Surrogate-model predictions for real and hypothetical materials (not calculations):

orthorhombic BaRaY$_2$SiSe$_4$O$_3$(102) surface (Pnma) by ML-r²SCAN+rVV10 -> ionization potential (IP) 4.61 eV
cubic CsTaBi$_2$O$_6$(100) surface (Pa-3) by ML-r²SCAN+U -> ionization potential (IP) 4.98 eV
orthorhombic CdSiP$_2$(010) surface (Pna2$_1$) by ML-r²SCAN -> ionization potential (IP) 5.70 eV
hexagonal ZnMoN$_2$(0001) surface (P6$_3$/mmc) by ML-r²SCAN -> ionization potential (IP) 4.26 eV
CsAuBr3 (I4/mmm), (001) surface by ML-r²SCAN+rVV10 -> ionization potential (IP) 5.41 eV
BaSi2Ge2Te7 (Pccn), (010) surface by ML-r²SCAN+rVV10 -> ionization potential (IP) 5.03 eV
trigonal BaLa$_5$Cr$_5$TiO$_{18}$(01-12) surface (P3) by ML-r²SCAN+U+rVV10 -> ionization potential (IP) 4.71 eV
monoclinic Ca$_2$YSbO$_6$(11-3) surface (P2$_1$/c) by ML-r²SCAN -> ionization potential (IP) 5.77 eV
monoclinic PtSnO$_4$(CO$_2$) (P2/m), (111) slab by ML-r²SCAN+rVV10 -> ionization potential (IP) 7.00 eV
La2CaGeO6 (R-3), (10-14) surface by ML-r²SCAN -> ionization potential (IP) 5.82 eV
monoclinic W$_2$Zr$_3$O$_{10}$(31-2) surface (C2/m) by ML-r²SCAN -> ionization potential (IP) 4.50 eV
rhombohedral Ba$_2$PtAs$_2$O$_8$(10-11) surface (R-3m) by ML-r²SCAN -> ionization potential (IP) 3.86 eV
UCe2Tl3Se6 (C2/m), (001) facet by ML-r²SCAN+rVV10 -> ionization potential (IP) 3.26 eV
triclinic Sr$_4$La$_2$O$_7$(001) surface (P-1) by ML-r²SCAN+rVV10 -> ionization potential (IP) 4.06 eV
Tb2Mg4O9 (P-3c1), (0001) surface by ML-r²SCAN (remark: 4f levels left out) -> ionization potential (IP) 5.15 eV
Cs3(SeH)Se (P21/c), (011) surface by ML-r²SCAN+rVV10 -> ionization potential (IP) 2.78 eV
tetragonal Cu$_2$HgHfSe$_4$(001) surface (I-42m) by ML-r²SCAN -> ionization potential (IP) 5.33 eV
ZnInLaO4 (Pnma), (410) surface by ML-r²SCAN -> ionization potential (IP) 5.41 eV
Mg18Be5Tl6Cd2Te34 (Cc), (010) surface by ML-r²SCAN+rVV10 -> ionization potential (IP) 5.53 eV
KTlIn2Se4 (I422), (301) surface by ML-r²SCAN+rVV10 -> ionization potential (IP) 4.98 eV
orthorhombic NaHfN$_2$H(102) surface (Pbcm) by ML-r²SCAN -> ionization potential (IP) 3.61 eV
monoclinic Nb$_2$W$_2$O$_{11}$(001) surface (C2/m) by ML-r²SCAN+rVV10 -> ionization potential (IP) 8.59 eV
NbSe(PSe4) (P4/n), (001) surface by ML-r²SCAN -> ionization potential (IP) 5.54 eV
orthorhombic Zn$_3$O$_2$Se(110) surface (Cmcm) by ML-r²SCAN -> ionization potential (IP) 5.99 eV
trigonal La$_6$InAl$_3$Se$_{14}$(0001) surface (P3) by ML-r²SCAN -> ionization potential (IP) 5.06 eV
Te16O33 (P1), (010) surface by ML-r²SCAN+rVV10 -> ionization potential (IP) 6.49 eV
tetragonal In$_2$GaAs$_3$(116) surface (I-4m2) by ML-r²SCAN+rVV10 -> ionization potential (IP) 5.13 eV
triclinic BaHfSe$_3$(001) surface (P-1) by ML-r²SCAN+rVV10 -> ionization potential (IP) 4.65 eV
trigonal Na$_8$Ce$_3$ThN$_8$(10-13) surface (P-3m1) by ML-r²SCAN -> ionization potential (IP) 2.30 eV
TeSe2O6 (Pa-3), (100) surface by ML-r²SCAN -> ionization potential (IP) 6.60 eV
orthorhombic Ni$_3$Mn$_3$P$_4$O$_{16}$(110) surface (C222$_1$) by ML-r²SCAN+U -> ionization potential (IP) 6.07 eV
Al2GeSe (I-42d), (100) surface by ML-r²SCAN -> ionization potential (IP) 5.08 eV